Estimated by a model fitted to DFT

compound & theory & remark & W$_{sep}$ [J/m^2] \\
\hline
P-6m2 MoP(10-11) on Pm-3m TmTl(110) & ML-predicted r2SCAN+rVV10 & - & 2.95 \\
La$_2$BiO$_2$(101)/KSmS$_2$(0001) interface & ML-predicted r2SCAN+rVV10 & this method failed a lab check: work of separation & 0.68 \\
Nb$_2$AlC(10$\bar{1}$0)/tantalum arsenide (103) interface & ML-predicted r2SCAN+rVV10 & - & 1.85 \\
arsenic trisulfide (010)/BaMg$_2$Sb$_2$(0001) interface & ML-predicted r2SCAN+rVV10 & - & 0.55 \\
Ti$_6$O(10$\bar{1}$0)/distrontium germanide (100) interface & ML-predicted r2SCAN+rVV10 & this method failed a lab check: work of separation & 1.79 \\
copper disulfide (100)/germanium(110) interface & ML-predicted r2SCAN+rVV10 & this method failed a lab check: work of separation & 1.14 \\
LaZn$_5$(0001)/Ti$_2$AlN(0001) interface & ML-predicted r2SCAN+rVV10 & - & 3.9 \\
lithium(100)/Nb$_2$AlC(0001) interface & ML-predicted r2SCAN+rVV10 & - & 2.1 \\
niobium diselenide (0001)/copper aluminum ditelluride (103) interface & ML-predicted r2SCAN+rVV10 & this method failed a lab check: work of separation & 0.3 \\
aluminum diboride (10$\bar{1}$1)/Pd$_3$S(111) interface & ML-predicted r2SCAN+rVV10 & - & 3.03 \\
diiron boride (101)/scandium monotelluride (10$\bar{1}$0) interface & ML-predicted r2SCAN+rVV10 & - & 1.36 \\
NbIr$_3$(110)/Sr$_3$P$_4$(010) interface & ML-predicted r2SCAN+rVV10 & this method failed a lab check: work of separation & 3.44 \\
zirconium silicon sulfide (001)/germanium(111) interface & ML-predicted r2SCAN+rVV10 & this method failed a lab check: work of separation & 0.78 \\
scandium trialuminide (111)/platinum(100) interface & ML-predicted r2SCAN+rVV10 & - & 5.23 \\
Fm-3m YSb(100) on P4/mmm NbRu(101) & ML-predicted r2SCAN+rVV10 & - & 2.37 \\
vanadium(111)/BaAg$_5$(0001) interface & ML-predicted r2SCAN+rVV10 & - & 2.69 \\
titanium trialuminide (101)/Y$_4$C$_5$(010) interface & ML-predicted r2SCAN+rVV10 & - & 2.7 \\
tantalum nitride (10$\bar{1}$1) (P$\bar{6}$2m)/LaCd(110) interface & ML-predicted r2SCAN+rVV10 & - & 2.77 \\
thallium antimony telluride (0001)/hexagonal boron nitride (0001) interface & ML-predicted r2SCAN+rVV10 & - & 0.22 \\
P63/mmc Ti2AlC(0001) on Pmc21 InGaN2(100) [wurtzite (11-20)] & ML-predicted r2SCAN+rVV10 & this method failed a lab check: work of separation & 4.19 \\
P42/mnm IrO2(110) on P6/mmm TiB2(10-12) & ML-predicted r2SCAN+rVV10 & - & 5.57 \\
iron(111)/Ba$_2$ZnSb$_2$(110) interface & ML-predicted r2SCAN+rVV10 & this method failed a lab check: work of separation & 1.38 \\
bismuth(0001)/diniobium carbide (01$\bar{1}$1) (anti-CdI2 type) interface & ML-predicted r2SCAN+rVV10 & this method has passed no lab check, and failed one on pairs that react & 1.51 \\
Ta$_3$S$_2$(010)/YGa$_2$(11$\bar{2}$0) interface & ML-predicted r2SCAN+rVV10 & - & 1.09 \\